Surrogate-model predictions

| Compound | Method | Remark | Work of separation [J/m²] |
|---|---|---|---|
| TiAl(110) on Ac(111) | ML-predicted r2SCAN+rVV10 | - | 1.96 |
| WC(10-10) on BaNb4O6(001) | ML-predicted r2SCAN+rVV10 | - | 2.71 |
| Nb2Se3(10-1) on Pb(110) | ML-predicted r2SCAN+rVV10 | - | 0.62 |
| P6/mmm LaZn5(10-10) on P-3m1 HfSe2(0001) | ML-predicted r2SCAN+rVV10 | this method failed a lab check: work of separation | 1.13 |
| ZnSe(110) on KTbS2(10-14) | ML-predicted r2SCAN+rVV10 | - | 0.48 |
| PtSn(10-11) on Sr2TiO4(001) | ML-predicted r2SCAN+rVV10 | this method failed a lab check: work of separation | 1.15 |
| SrTiO3(100) on NaTmS2(10-14) | ML-predicted r2SCAN+rVV10 | - | 1.73 |
| I4/mmm HfH2(101) on P63/mmc VP(10-10) | ML-predicted r2SCAN+rVV10 | - | 2.28 |
| Hf(0001)/LaOCl(001) (matlockite type) | ML-predicted r2SCAN+rVV10 | this method failed a lab check: a work of adhesion's change between two substrates | 0.8 |
| MgPd(111) on NaYS2(0001) | ML-predicted r2SCAN+rVV10 | this method failed a lab check: work of separation | 0.84 |
| R32 Ni3Se2(10-11) on P41212 Ti5Si4(001) | ML-predicted r2SCAN+rVV10 | - | 2.58 |
| Cr3C2(001) on Li3P(10-10) | ML-predicted r2SCAN+rVV10 | this method failed a lab check: work of separation | 1.54 |
| Ba(110) on HfGeO4(112) (scheelite structure) | ML-predicted r2SCAN+rVV10 | this method failed a lab check: a work of adhesion's change between two substrates | 2.39 |
| NbIr(110) on Al(100) | ML-predicted r2SCAN+rVV10 | - | 5.06 |
| Immm V3B4(001) on Fm-3m TiN(100) | ML-predicted r2SCAN+rVV10 | - | 5.89 |
| VB(001) on TiSi2(001) (Cmcm) | ML-predicted r2SCAN+rVV10 | - | 4.16 |
| P-6m2 TaN(10-10) on R-3m LiRhO2(10-14) | ML-predicted r2SCAN+rVV10 | this method failed a lab check: work of separation | 3.07 |
| P-3m1 PtSe2(0001) on R-3m Ca2PI(0001) | ML-predicted r2SCAN+rVV10 | this method failed a lab check: work of separation | 0.17 |
| Nb5Te4(100) on Ag3AsS4(010) | ML-predicted r2SCAN+rVV10 | this method failed a lab check: work of separation | 0.46 |
| Y5Si3(0001) on KTbS2(0001) | ML-predicted r2SCAN+rVV10 | this method failed a lab check: work of separation | 0.92 |
| TiTe2(0001) on Cu2SnTe3(101) | ML-predicted r2SCAN+rVV10 | - | 0.39 |
| YPt3(111) on BaNb4O6(001) | ML-predicted r2SCAN+rVV10 | - | 1.81 |
| I41/amd ScVO4(101) on I-42d CuInSe2(101) | ML-predicted r2SCAN+rVV10 | - | 0.36 |
| CaAg(001) on NiSi(001) | ML-predicted r2SCAN+rVV10 | - | 2.19 |